Values estimated by a neural network for materials that may not exist (not calculations).

Formula & Space group & Case & Functional & Remark & Result \\
\hline
Sr3K2Br8 (51-1) surface & C2/m & - & ML-r²SCAN & - & surface energy γ 0.16 J m-2 \\
InBi on InGaAs2(001) & - & - & ML-r²SCAN & - & interface energy per unit area 0.41 J m-2 \\
a-Se-In-Ga (32 at.% In and 9 at.% Ga, balance Se) & - & - & ML-r²SCAN & a learned potential made the glass & dielectric constant κ (static) 17.1 \\
junction between Cd0.375Mg0.625S0.0625Te0.9375 and ZnxCd1−xTe (x = 0.375) on a (001) Zn0.25Mg0.75Te substrate & - & - & ML-HSE06+SOC & this method failed a lab check & valence band step from the second layer to the first layer -0.45 eV \\
Ta6YSi4 (20-21) surface & P3m1 & - & an ML model of the study of adsorption in HSE06+D4 (starting from r2SCAN's structures) & - & HSE06-D4 adsorption energy of OH -2.39 eV \\
a-Se-As (4 at.% As, balance Se) & - & - & ML-r2SCAN+rVV10 & a learned potential made the glass & formation energy per atom 0.08 eV atom⁻¹ \\
Ta6N7 & Fm-3m & - & ML-r²SCAN & - & bulk modulus B 338 GPa \\
trilithium antimonide & Pm-3n & - & ML-r2SCAN+rVV10, quasi-harmonic to first order & - & r²SCAN orientation-averaged coefficient of linear thermal expansion at room temperature 31.2 10⁻⁶/K \\
Na2CN2 & C2/m & (001) surface, from the bulk band edges & ML-HSE06 & - & E_vac − E_VBM 3.98 eV \\
PtCo & I4_1/amd & - & ML-r²SCAN & - & plasma energy ħω_p 5.95 eV \\
Cu9La4B2O18 & P1 & - & ML-r2SCAN+U & without LO-TO splitting & highest optical phonon frequency at Γ 1167 cm-1 \\
amorphous indium silicon zinc oxide (In0.93Si0.06Zn0.01O1.525) & - & - & ML-r2SCAN+rVV10 & a learned potential made the glass & Young's modulus 106 GPa \\
Mo2MgC & Amm2 & - & ML-PBEsol & - & predicted E_gap 0.00 eV \\
BaTa on amorphous Al2O3 & - & - & ML-r²SCAN & a learned potential made the glass & rigid work of separation 2.16 J m-2 \\
SnGa6Mg & P4/mmm & - & ML-r²SCAN & without LO-TO splitting & highest optical phonon frequency at Γ 227 cm-1 \\
Zn4Au & C2/c & - & ML-r²SCAN & - & plasma energy ħω_p 7.21 eV \\